crystal	space group	case	method	result
MgZnTe2 (100) surface	Pna21, #33	from the bulk band edges	ML-r2SCAN+rVV10	ionisation energy 5.76 eV
Sc3AgZn2	P4/mmm, #123	-	ML-r²SCAN	predicted band gap Eg 0.00 eV
orthorhombic Zn2SnO4 (100) [spinel (110)] with a rhombohedral Al2O3 (01-12) overlayer	-	-	ML-r2SCAN+rVV10 with HSE06 band edges	valence-band offset (Al2O3 minus Zn2SnO4) -1.01 eV
rhombohedral Ca2Pt3O8 (0001) with a monoclinic Y2SiO5 (11-1) overlayer	-	-	ML-r2SCAN+rVV10 with HSE06 band edges	valence-band offset (Y2SiO5 minus Ca2Pt3O8) -1.28 eV
YWN2 (101) surface	Pnma, #62	-	ML-r²SCAN	E_surf 2.01 J/m2
Mg2In2Se5	P-3m1, #164	-	ML-r2SCAN and r2SCAN+rVV10	ε(0) 12.0
NiPtP (100) surface	F-43m, #216	-	ML-r²SCAN	E_surf 0.92 J/m2
magnesium wolframate (110) surface	P2/c, #13	from the bulk band edges	ML-r²SCAN	ionisation energy 8.35 eV